Rough figures, taken from calculations and perturbed at random

According to approximate r2SCAN, Pt(i) with charge +2 in Al2O3 (θ-phase) has a migration enthalpy (along [0 1 0]) of 1.55 eV.
At the approximate r2SCAN level, the -3 state of Fe on Ga moving with a neighbouring V_Ga in GaAs (zinc-blende, unpaired electrons: 5) shows a long-range migration barrier (in all three dimensions) of 2.17 eV.
According to approximate HSE06, Y migration by the vacancy mechanism in HfO2 (space group P21/c) (monoclinic, on Hf's site, paired with a vacancy of Hf, charge -5) (remark: The guest and the vacancy have formal charges of one sign, so they may repel, and be kept together only by the definition) has a migration barrier (along [0 0 1]) of 3.17 eV.
At the approximate r2SCAN level, migration of the vanadium interstitial in diamond-cubic Ge (2+ charge state, unpaired electrons: 3) shows a migration barrier (in all three dimensions) of 0.96 eV.